crystal & symmetry & method & rms Fermi velocity [×10⁵ m/s] \\
\hline
La$_{3}$Hf$_{6}$Mg$_{5}$Ni$_{3}$ & P$\bar{6}$m2 & ML-r2SCAN & 2.4 \\
LaPtAl3 & Pnma & ML-r2SCAN & 4.7 \\
V$_{6}$AuSb & C2/m & ML-r2SCAN & 1.6 \\
Au2SbTeSe2 & Imm2 & ML-r2SCAN+rVV10 & 4.8 \\
YAu$_{2}$ & I4/mmm & ML-r2SCAN & 7.8 \\
BaAg2BO4 & I-42m & ML-r2SCAN & 2.4 \\
SrCu5Si2Sn & P4/mmm & ML-r2SCAN & 8 \\
HfVGaN & P$\bar{3}$m1 & ML-r2SCAN & 3.4 \\
Ca$_{3}$AuIn$_{3}$Sn$_{2}$ & P$\bar{6}$2m & ML-r2SCAN & 6.6 \\
Sr4Al3ZnIr6Rh2 & R-3m & ML-r2SCAN & 2.9 \\
ZrMn$_{3}$Ge$_{2}$ & P6$_{3}$/mmc & ML-r2SCAN & 2.8 \\
Ba$_{8}$RhAg$_{2}$ & C2/m & ML-r2SCAN & 2.5 \\
Pt$_{2}$Bi$_{3}$Te & P2$_{1}$ & ML-r2SCAN & 5.7 \\
VCoGa$_{6}$ & P4/mmm & ML-r2SCAN & 3.9 \\
La$_{2}$Ag$_{6}$Ga & P$\bar{3}$m1 & ML-r2SCAN & 5.1 \\
ZrSc$_{2}$Tl$_{2}$ & I4/mmm & ML-r2SCAN & 3.0 \\
ZnGe$_{8}$Ir$_{6}$Rh$_{3}$ & C2/m & ML-r2SCAN & 4.7 \\
Dy$_{2}$Pd$_{2}$Pb & P4/mbm & ML-r2SCAN & 5.6 \\
La3Ru7 & R-3m & ML-r2SCAN & 2.5 \\
Sr$_{2}$CuSn & R3m & ML-r2SCAN+rVV10 & 4.2 \\
CoNi$_{4}$MoPt$_{6}$ & P4mm & ML-r2SCAN & 3.5 \\
ScCr$_{2}$SnS$_{6}$ & R3 & ML-r2SCAN & 2.1 \\
Ag$_{6}$InC & P4/mmm & ML-r2SCAN & 9 \\
ZrMn2Fe4Sn6 & Cmmm & ML-r2SCAN & 3.1 \\